These calculated values have been blurred a little, so none is exact

A pair made of a Si-on-Sc substitution and a Zr-on-Sc substitution (Si(Sc)–Zr(Sc)) in cubic scandium oxide was studied in approximate HSE06 hybrid DFT, where its (0/-) level relative to the valence band maximum equals 5.24 eV.

Within approximate HSE06 hybrid DFT, a pair made of a Sc-on-Hf substitution and a Sr-on-Hf substitution (Sc(Hf)–Sr(Hf)) in ferroelectric orthorhombic hafnium oxide is found to have a (-/3-) level relative to the valence band maximum of 1.36 eV.

Within approximate HSE06 hybrid DFT, a pair made of a Ca-on-Ga substitution and a F-on-N substitution (Ca(Ga)–F(N)) in wurtzite gallium nitride in P63mc, hexagonal is found to have a binding energy Eb for neutral pair from neutral constituents (isolated defects minus complex) of 3.33 eV.

A pair made of a F-on-O substitution and a N-on-O substitution (F(O)–N(O)) in m-zirconia was studied in approximate HSE06 hybrid DFT (remark: F_O–N_O(+6) may not be converged), where its binding energy Eb for F(O)^• + N(O)^••••• ⇌ (F(O)–N(O))^•••••• (isolated defects minus complex) equals -0.96 eV.

A pair made of a substitutional Sn dopant and a substitutional Sn dopant (Sn(C)–Sn(C)) in cubic diamond (carbon) was studied in approximate HSE06 hybrid DFT (remark: Sn_C–Sn_C(+2) may not be converged), where its binding energy Eb for Sn(C)^× + Sn(C)^× + 2 h⁺ ⇌ (Sn(C)–Sn(C))^•• (isolated defects minus complex) equals -1.6 eV.

Within approximate HSE06 hybrid DFT, a pair made of a B-on-Si substitution and a Ti-on-Hf substitution (B(Si)–Ti(Hf)) in zircon-type hafnium silicate (remark: the host may rearrange around B_Si–Ti_Hf(+1); the host may rearrange around B_Si–Ti_Hf(+2)) is found to have a (2+/+) level relative to the valence band maximum of 0.37 eV.

Within approximate r2SCAN meta-GGA, diffusion of Ir-site Si via Ir vacancies in fcc iridium is found to have a migration barrier for 3D diffusion of 1.63 eV.

A pair made of a N-on-O substitution and a N-on-O substitution (N(O)–N(O)) in cubic yttrium oxide was studied in approximate HSE06 hybrid DFT, where its binding energy Eb for N(O)′ + N(O)′ ⇌ (N(O)–N(O))′′ (isolated defects minus complex) equals -0.36 eV.

Within approximate HSE06 hybrid DFT, a pair made of a Ga-on-Hf substitution and a Ga-on-Hf substitution (Ga(Hf)–Ga(Hf)) in monoclinic ordered Hf0.5Zr0.5O2 in Pc, monoclinic (an ordered alloy) (remark: the host may rearrange around Ga_Hf–Ga_Hf(+1); a lower state of Ga_Hf–Ga_Hf(+1) may be missing; the host may rearrange around Ga_Hf(+1)) is found to have a binding energy Eb for Ga(Hf)^× + Ga(Hf)^• ⇌ (Ga(Hf)–Ga(Hf))^• (isolated defects minus complex) of 1.81 eV.

Within approximate HSE06 hybrid DFT, a pair made of a Mg-on-Ga substitution and a N-on-As substitution (Mg(Ga)–N(As)) in ZB gallium arsenide is found to have a binding energy Eb for Fermi level in the middle of the gap (isolated defects minus complex) of 0.85 eV.

N on O's site next to Sr on La's site in hexagonal La2O3 in P-3m1 was studied in approximate HSE06 hybrid DFT (remark: the host may rearrange around N_O–Sr_La(+1)), where its (+/-) level relative to the valence band maximum equals 2.21 eV.

Within approximate HSE06 hybrid DFT, a pair made of a C-on-O substitution and a Hf-on-Al substitution (C(O)–Hf(Al)) in sapphire (alumina) is found to have a binding energy Eb for neutral pair from neutral constituents (isolated defects minus complex) of 4.74 eV.